Approximate values: calculated results with some random noise added.

Modelling BN on HfS3 (remark: this method failed a lab check: barrier for holes) with approximate r2SCAN+rVV10 with HSE06 band edges, one finds that the valence band offset of HfS$_3$ with respect to BN is about 0.40 eV.
The valence band offset of CdBr$_2$ with respect to LaOCl obtained with approximate r2SCAN+rVV10 with HSE06 band edges for a LaOCl/CdBr$_2$ van der Waals heterostructure (remark: this method failed a lab check: barrier for holes) is about 0.1 eV.
For a system consisting of a Mo$_{0.75}$W$_{0.25}$S$_2$/PtSe$_2$ van der Waals heterostructure (remark: this method failed a lab check: barrier for holes), the approximate r2SCAN+rVV10 with HSE06 band edges valence band offset of PtSe$_2$ with respect to Mo$_{0.75}$W$_{0.25}$S$_2$ is about 0.29 eV.
For the valence band offset of MoSeTe with respect to PdS$_2$ for PdS2 on MoSeTe (remark: this method failed a lab check: barrier for holes), the approximate r2SCAN+rVV10 with HSE06 band edges value is 1.43 eV.
Approximate r2SCAN+rVV10 with HSE06 band edges puts the valence band offset of PtSeTe with respect to MoTeSe for a MoTeSe/PtSeTe van der Waals heterostructure (remark: this method failed a lab check: barrier for holes) at about 0.75 eV.
With the approximate r2SCAN+rVV10 with HSE06 band edges functional, the valence band offset of BiTeCl with respect to MoSe$_2$ for MoSe2 on BiTeCl (remark: this method failed a lab check: barrier for holes) works out to -1.53 eV.
In the approximate r2SCAN+rVV10 with HSE06 band edges description of a Mo$_{0.25}$W$_{0.75}$Se$_2$/HfNCl van der Waals heterostructure (remark: this method failed a lab check: barrier for holes), the valence band offset of HfNCl with respect to Mo$_{0.25}$W$_{0.75}$Se$_2$ is -2.06 eV.
Question: For a PbFI/BiClTe van der Waals heterostructure (remark: this method failed a lab check: barrier for holes), what is the valence band offset of BiClTe with respect to PbFI in approximate r2SCAN+rVV10 with HSE06 band edges? Answer: 0.9 eV.
If you need the valence band offset of ZrNBr with respect to PbI$_2$ for PbI2 on ZrNBr (remark: this method failed a lab check: barrier for holes), approximate r2SCAN+rVV10 with HSE06 band edges gives about -0.24 eV.
System: a PtS$_2$/PbI$_2$ van der Waals heterostructure (remark: this method failed a lab check: barrier for holes); functional: approximate r2SCAN+rVV10 with HSE06 band edges; valence band offset of PbI$_2$ with respect to PtS$_2$: 0.14 eV.
[approximate r2SCAN+rVV10 with HSE06 band edges] The valence band offset of WSe$_2$ with respect to CF for CF on WSe2 (remark: this method failed a lab check: barrier for holes) is about 3.45 eV.
We consider a Sb$_2$Te$_3$/PtSTe van der Waals heterostructure (remark: this method failed a lab check: barrier for holes), for which the approximate r2SCAN+rVV10 with HSE06 band edges valence band offset of PtSTe with respect to Sb$_2$Te$_3$ is -0.3 eV.
If approximate r2SCAN+rVV10 with HSE06 band edges is used for a BN/ZrNBr van der Waals heterostructure (remark: this method failed a lab check: barrier for holes), the resulting valence band offset of ZrNBr with respect to BN is -0.3 eV.
With exchange and correlation described by approximate r2SCAN+rVV10 with HSE06 band edges, the valence band offset of WSi$_2$N$_4$ with respect to PtTeSe for a PtTeSe/WSi$_2$N$_4$ van der Waals heterostructure (remark: this method failed a lab check: barrier for holes) is about 0.11 eV.
The approximate r2SCAN+rVV10 with HSE06 band edges functional places the valence band offset of PtTe$_2$ with respect to LaOCl for a LaOCl/PtTe$_2$ van der Waals heterostructure (remark: this method failed a lab check: barrier for holes) at about 3.33 eV.
The approximate r2SCAN+rVV10 with HSE06 band edges prediction for the valence band offset of PdS$_2$ with respect to LaOCl of a LaOCl/PdS$_2$ van der Waals heterostructure (remark: this method failed a lab check: barrier for holes) is 2.10 eV.
